These calculated values have been blurred a little, so none is exact

| formula | symmetry | case | functional | remark | result |
|---|---|---|---|---|---|
| monoclinic HfO2 | P21/c | Lu on Hf's site next to Mg on Hf's site | approximate HSE06 | the host may rearrange around Lu_Hf–Mg_Hf(+1); the host may rearrange around Mg_Hf(+1) | energy lowering upon pairing, Lu_Hf(0) + Mg_Hf(+1) → Lu_Hf–Mg_Hf(+1) 0.79 eV |
| β-Ga2O3 | C2/m | Si on the Ga sublattice with Fe substituting for Ga as its nearest neighbour | approximate HSE06 | - | binding energy (positive if they attract) (between neutral defects) 0.93 eV |
| molybdenite (MoS2) | P63/mmc | nearest-neighbor pair of rhenium on the molybdenum site and oxygen replacing a sulfur atom | approximate HSE06 | the donor level of Re_Mo is probably too deep | fixed-charge binding energy for O_S(0) + Re_Mo(0) → O_S–Re_Mo(0) -0.19 eV |
| cubic BN | - | nearest-neighbor pair of a vacant B site and Be at a B site | approximate HSE06 | Be_B–v_B can rearrange into a lower defect | binding energy of the pair in charge state 0 0.79 eV |
| alpha-quartz GeO2 | P3121 | F_O-V_O complex | approximate HSE06 | - | complex binding energy for total charge -1 0.79 eV |
| zinc-blende GaAs | F-43m | C_As-In_Ga complex | approximate HSE06 | - | energy gain upon C_As(-1) + In_Ga(0) → C_As–In_Ga(-1) 0.55 eV |
| bixbyite In2O3 | - | Al_In-Mo_In complex | approximate HSE06 | - | binding energy, neutral complex from neutral partners -0.16 eV |
| zinc-blende AlAs | F-43m | first-neighbour pair formed by the Al vacancy and substitutional Te on the As site | approximate HSE06 | v_Al can rearrange into a lower defect | fixed-charge binding energy (q = 0) 1.32 eV |
| wurtzite GaN | P63mc | single N vacancy next to the S-on-N substitution | approximate HSE06 | - | binding energy of the complex formed via S_N(+1) + v_N(0) → S_N–v_N(+1) 0.27 eV |
| anatase TiO2 | - | V_Ti defect and an empty O lattice site on neighbouring sites | approximate HSE06 | the host may rearrange around v_Ti(0) | equilibrium binding energy at mid-gap 1.18 eV |
| In0.5Ga0.5As, with In and Ga in alternate (001) planes (the real alloy is mostly random) | - | Be on Ga's site next to interstitial H | approximate HSE06 | - | binding energy in the neutral charge state 0.77 eV |
| α-quartz SiO2 | - | B at a Si site next to substitutional Ga on the Si sublattice | approximate HSE06 | the host may rearrange around B_Si–Ga_Si(0) | binding energy, neutral complex from neutral partners 1.42 eV |
| beta-Si3N4 | - | O on the N sublattice and one C atom in place of a host N atom on neighbouring sites | approximate HSE06 | - | binding energy for C_N(0) + O_N(+1) → C_N–O_N(+1) 0.28 eV |
| B4 ZnO | - | nearest-neighbour configuration of one S atom in place of a host O atom and the O vacancy | approximate HSE06 | - | charge-neutral pair binding energy 0.36 eV |
| wurtzite AlN | P63mc | C_N-Si_Al pair | approximate HSE06 | - | binding energy (positive if they attract) (C_N(+1) + Si_Al(+1) → C_N–Si_Al(+2)) -0.4 eV |
| diamond-cubic Ge | - | P on Ge's site next to interstitial H | approximate HSE06 | - | pair binding energy (P_Ge(+1) + H_i(-1) → P_Ge–H_i(0)) 0.73 eV |
| zinc-blende ZnSe | - | complex of In on the Zn site and a V_Zn vacancy | approximate HSE06 | the host may rearrange around In_Zn–v_Zn(+1); the host may rearrange around v_Zn(+1) | binding energy (Fermi level at the valence band's top) -0.18 eV |
| InGaZnO4 | P2/m | Sn substituting for Ga next to a missing Ga atom, an ordered alloy | approximate HSE06 | the host may rearrange around v_Ga(0); v_Ga can rearrange into a lower defect | binding energy, neutral complex from neutral partners 2.19 eV |
| rutile SnO2 | P42/mnm | V_Sn-H_i complex | approximate HSE06 | v_Sn–H_i can rearrange into a lower defect; v_Sn can rearrange into a lower defect | binding energy (attraction positive) for v_Sn(-3) + H_i(+1) → v_Sn–H_i(-2) 3.33 eV |
| 3C-SiC | F-43m | empty C lattice site directly beside substitutional B on the C site | approximate HSE06 | - | binding energy in the neutral charge state 1.59 eV |
| bulk 2H-WS2 | - | niobium on the tungsten site beside substitutional nitrogen on the sulfur sublattice | approximate HSE06 | - | binding energy (Fermi level at the conduction band's bottom) -1.09 eV |
| monoclinic ZrO2 | P21/c | aluminum on the zirconium site beside aluminum in place of one zirconium atom | approximate HSE06 | - | binding energy (positive if they attract) (Fermi level at the conduction band's bottom) 0.54 eV |
| α-Al2O3 | - | complex of a single Y atom replacing Al and substitutional Mg on the Al site at nearest-neighbour separation | approximate HSE06 | - | binding energy (positive if they attract) (between neutral defects) 0.03 eV |
| diamond (C) | - | substitutional S on the C sublattice beside Al replacing a C atom | approximate HSE06 | - | binding energy (positive if they attract) (between neutral defects) 3.8 eV |
| rock-salt MgO | - | Na_Mg-Na_Mg complex | approximate HSE06 | - | energy released by the reaction Na_Mg(-1) + Na_Mg(-1) → Na_Mg–Na_Mg(-2) 0.04 eV |
| HfZrO4 | Pc | La on Zr's site next to a vacancy of O, an ordered alloy | approximate HSE06 | - | binding energy (positive if they attract) (La_Zr(-1) + v_O(0) → La_Zr–v_O(-1)) 0.62 eV |
| Cu2O | Pn-3m | nearest-neighbour pair of the Zn-on-Cu substitution and Zn on the Cu sublattice | approximate HSE06 | the host may rearrange around Zn_Cu–Zn_Cu(-1) | defect-pair binding energy for Zn_Cu(-1) + Zn_Cu(0) → Zn_Cu–Zn_Cu(-1) 1.06 eV |
| tetragonal SrTiO3 | I4/mcm | V_O defect directly beside substitutional Al on the Ti site | approximate HSE06 | sensitive to the host's soft mode; the perfect host can distort, which the reference lacks | binding energy (positive if they attract) (Al_Ti(-1) + v_O(+2) → Al_Ti–v_O(+1)) 0.06 eV |
| silicon | - | nearest-neighbour pair of Te substituting for Si and Se at a site normally held by Si | approximate HSE06 | - | binding energy associated with Se_Si(+1) + Te_Si(+1) → Se_Si–Te_Si(+2) 1.86 eV |
| cubic Y2O3 | - | Ge_Y-Zr_Y pair | approximate HSE06 | - | binding energy (positive if they attract) (Ge_Y(+1) + Zr_Y(+1) → Ge_Y–Zr_Y(+2)) 0.07 eV |
| rhombohedral LaAlO3 | R-3c | interstitial H as a nearest neighbour of a single Al vacancy | approximate HSE06 | the host may rearrange around v_Al–H_i(0) | binding energy (positive if they attract) (between neutral defects) 6.45 eV |